Approximate values: calculated results with some random noise added.

With exchange and correlation described by approximate r2SCAN with HSE06 band edges, the n-type barrier height for Si(110) covered by PtSn2 (remark: this method failed its lab check) is about 0.51 eV.
With exchange and correlation described by approximate r2SCAN with HSE06 band edges, the n-type barrier height for Ga2AsP(110) covered by In (remark: this method failed a lab check: a barrier's change between two contacts on one III–V crystal; this method failed a lab check: a barrier's change between two nitrides or other such compounds on Si or Ge) is about 1.05 eV.
Property: n-type barrier height; system: hexagonal YSi2(10-11) on a SbI3(10-11) substrate (remark: this method failed a lab check: a barrier's change between two metals on one substrate); approximate r2SCAN+rVV10 with HSE06 band edges value: about 0.81 eV.
What does approximate r2SCAN with HSE06 band edges give for the n-type barrier height of V on BeTe(001) (remark: this method failed a lab check: a barrier's change between two contacts on one III–V crystal; this method failed a lab check: a barrier's change between two nitrides or other such compounds on Si or Ge)? about 2.39 eV.
In the case of Ru2Si on Si(001), with segregated Sr (remark: this method failed its lab check), the n-type barrier height from approximate r2SCAN with HSE06 band edges is -0.23 eV.
This section concerns MnIr(110) on a LaN(100) substrate (remark: this method failed a lab check: a barrier's change between two metals on one substrate), whose n-type barrier height in approximate r2SCAN+rVV10 with HSE06 band edges is about -0.3 eV.
For Pd(111) on ZnTiO3(10−14) (ilmenite structure), approximate r2SCAN+rVV10 with HSE06 band edges gives the n-type barrier height as 2.25 eV.
System: Cu(001) on SnO2-ended BaSnO3(001) (cubic perovskite structure); functional: approximate r2SCAN+rVV10 with HSE06 band edges; n-type barrier height: -0.05 eV.
Going by approximate r2SCAN with HSE06 band edges, the n-type barrier height for AlGaAs2(001) covered by NbSi2 (remark: this method failed a lab check: a barrier's change between two contacts on one III–V crystal; this method failed a lab check: a barrier's change between two nitrides or other such compounds on Si or Ge) should be 1.1 eV.
When monolayer PdSe2 on Zn(0001) (remark: this method failed a lab check: a barrier's change between two contacts, against spectra) is treated with approximate r2SCAN+rVV10 with HSE06 band edges, the n-type barrier height is about 0.8 eV.
Next is GaN(0001) covered by ZrNi3 (remark: this method failed its lab check), where approximate r2SCAN with HSE06 band edges puts the n-type barrier height at 1.95 eV.
